Estimated by a model fitted to DFT

ML-predicted r2SCAN+rVV10 gives a tantalum diarsenide (10-1)/PdGa(100) junction an interface separation energy of 1.5 J/m². ML-predicted r2SCAN+rVV10 gives a sodium oxide (111)/copper indium diselenide (101) junction an interface separation energy of 0.4 J/m². ML-predicted r2SCAN+rVV10 predicts that a hafnium dihydride (112)/magnesium tungstate (010) junction (remark: this method failed a lab check: work of separation) has an interface separation energy of 1.6 J/m². ML-predicted r2SCAN+rVV10 gives a HfIr3(110)/LaRh2(111) junction an interface separation energy of 3.9 J/m². ML-predicted r2SCAN+rVV10 predicts that a Co2FeAl(110)/nickel disilicide (110) junction has an interface separation energy of 4.2 J/m². ML-predicted r2SCAN+rVV10 predicts that a titanium(0001)/Pd3Te2(010) junction has an interface separation energy of 3.5 J/m². ML-predicted r2SCAN+rVV10 predicts that a zirconium dodecaboride (111)/manganese phosphorus trisulfide (001) junction (remark: this method failed a lab check: work of separation) has an interface separation energy of 1 J/m². ML-predicted r2SCAN+rVV10 gives a titanium disilicide (010) (Fddd)/silver gallium selenide (110) junction (remark: this method failed a lab check: work of separation) an interface separation energy of 1.3 J/m². ML-predicted r2SCAN+rVV10 gives a RbO(001)/potassium telluride (110) junction an interface separation energy of 0.2 J/m². ML-predicted r2SCAN+rVV10 gives a nickel nitride (11-21)/ditantalum silicide (101) junction an interface separation energy of 4.8 J/m². ML-predicted r2SCAN+rVV10 predicts that an iridium oxide (100)/holmium nitride (100) junction (remark: this method failed a lab check: work of separation) has an interface separation energy of 2.4 J/m². ML-predicted r2SCAN+rVV10 predicts that a ZrPtGe(001)/bismuth telluride (0001) junction (remark: this method failed a lab check: work of separation) has an interface separation energy of 1.1 J/m².